1. Hf2Sc2InGaS10 [P-1], sulfur-site fluorine (F_{S}): ML-HSE (remark: further charges may be stable) trap level E_t − E_v (+1/0) 2.19 eV
2. Cs4Mg3H10 [Cmce], magnesium self-interstitial (Mg_{i}): ML-DD-RSH-CAM (remark: further charges may be stable) trap level E_t − E_v (+1/0) 3.97 eV
3. Al4GeSb2S [I-42m], antimony-on-germanium antisite defect (Sb_{Ge}): ML-DD-RSH-CAM (remark: further charges may be stable) trap level E_t − E_v (+1/0) 1.36 eV
4. TiV2MoO10 [P2_1], vanadium self-interstitial: ML-r2SCAN with HSE06 band edges (remark: further charges may be stable) trap level E_t − E_v (+1/0) 2.89 eV
5. LuWN3 [P2_1/m], lutetium-site aluminum (Al_{Lu}): ML-HSE (remark: further charges may be stable) trap level E_t − E_v (+1/0) 0.13 eV
6. Rh7FeO12 [C2/c], iron-site silicon (Si_{Fe}): ML-HSE (remark: further charges may be stable) trap level E_t − E_v (+1/0) 1.86 eV
7. NaNbO3 [R-3], O vacancy: ML-r2SCAN with HSE06 band edges (remark: further charges may be stable) trap level E_t − E_v (+1/0) 3.96 eV
8. GeSe2 [Fdd2], selenium-site fluorine (F_{Se}): ML-r2SCAN+rVV10 with HSE06 band edges (remark: further charges may be stable) trap level E_t − E_v (+1/0) 1.24 eV
9. Al4C2SeS [I-4], selenium vacancy (V_{Se}): ML-HSE (remark: further charges may be stable) trap level E_t − E_v (+1/0) 1.64 eV
10. HgIn4As4Se [R3m], arsenic-site oxygen (O_{As}): ML-HSE (remark: further charges may be stable) trap level E_t − E_v (+1/0) 0.29 eV
11. Zn2MoO4(TeO3) [P21], Fe on Zn's site: ML-HSE (remark: further charges may be stable) trap level E_t − E_v (+1/0) 2.62 eV
12. spodumene (LiAlSi2O6), silicon-site boron (B_{Si}): ML-HSE (remark: further charges may be stable) trap level E_t − E_v (+1/0) 0.70 eV
13. CaScAsSe [R3m], calcium-site ruthenium (Ru_{Ca}): ML-HSE (remark: further charges may be stable) trap level E_t − E_v (+1/0) 0.17 eV
14. ScN [Fm-3m], Si on N's site: ML-r2SCAN with HSE06 band edges (remark: further charges may be stable) trap level E_t − E_v (+1/0) 0.59 eV
15. CsAg5Te3 [P4_2/mnm], silver-site strontium (Sr_{Ag}): ML-DD-RSH-CAM (remark: further charges may be stable) trap level E_t − E_v (+1/0) 0.61 eV
16. CsNbO3 [P-42_1c], oxygen-site nitrogen (N_{O}): ML-HSE (remark: further charges may be stable) trap level E_t − E_v (+1/0) 1.77 eV
17. Mg4ZrN4 [P-1], S on N's site: ML-r2SCAN with HSE06 band edges (remark: further charges may be stable) trap level E_t − E_v (+1/0) 2.36 eV
18. ordered CdTe0.25Se0.75 [R3m], hydrogen interstitial defect (H_{i}): ML-DD-RSH-CAM (remark: further charges may be stable) trap level E_t − E_v (+1/0) 1.27 eV
19. C8H20N4P2S2 [P21/c], S on N's site: ML-r2SCAN with HSE06 band edges (remark: further charges may be stable) trap level E_t − E_v (+1/0) 2.13 eV
20. ilmenite-type CaSnO3, calcium-site lanthanum (La_{Ca}): ML-HSE (remark: further charges may be stable) trap level E_t − E_v (+1/0) 4.77 eV
21. Cu2ZnSiTeS3 [Cm], Mg on Cu's site: ML-r2SCAN with HSE06 band edges (remark: further charges may be stable) trap level E_t − E_v (+1/0) 1.76 eV
22. Ag2Ga2TeSe3 [C2], Sr on Ag's site: ML-r2SCAN+rVV10 with HSE06 band edges (remark: further charges may be stable) trap level E_t − E_v (+1/0) 1.34 eV
23. Pb2(BO3)Br [P321], bromine-site tellurium (Te_{Br}): ML-r2SCAN with HSE06 band edges (remark: further charges may be stable) trap level E_t − E_v (+1/0) 1.19 eV
24. Li6NCl3 [Ibca], nitrogen-site oxygen (O_{N}): ML-HSE (remark: further charges may be stable) trap level E_t − E_v (+1/0) 3.45 eV
25. Mg2Sn2As3P [C2], magnesium-site cobalt (Co_{Mg}): ML-r2SCAN+rVV10 with HSE06 band edges (remark: further charges may be stable) trap level E_t − E_v (+1/0) 0.07 eV
26. Ca4Ta2O9 [P2_1/c], tantalum-site cobalt (Co_{Ta}): ML-r2SCAN with HSE06 band edges (remark: further charges may be stable) trap level E_t − E_v (+1/0) 1.23 eV
27. Zn4MnSe5 [Cm], manganese vacancy (V_{Mn}): ML-r2SCAN with HSE06 band edges (remark: further charges may be stable) trap level E_t − E_v (+1/0) 0.12 eV
28. Zn2GaO2N [Cmc21], C on N's site: ML-r2SCAN with HSE06 band edges (remark: further charges may be stable) trap level E_t − E_v (+1/0) 0.83 eV
29. Sc2MnIn2SnO8 [Pbca], interstitial Sn: ML-r2SCAN with HSE06 band edges (remark: further charges may be stable) trap level E_t − E_v (+1/0) 1.83 eV
30. Ag2GaCoSe4 [I-4], gallium-on-silver antisite defect (Ga_{Ag}): ML-HSE (remark: further charges may be stable) trap level E_t − E_v (+1/0) 0.90 eV
31. AgGaO2 [R-3m], Tb on Ag's site: ML-r2SCAN with HSE06 band edges (remark: further charges may be stable; 4f levels left out) trap level E_t − E_v (+1/0) 1.97 eV
32. Zn2SiO4 [I-42d], silicon-site arsenic (As_{Si}): ML-r2SCAN with HSE06 band edges (remark: further charges may be stable) trap level E_t − E_v (+1/0) 4.16 eV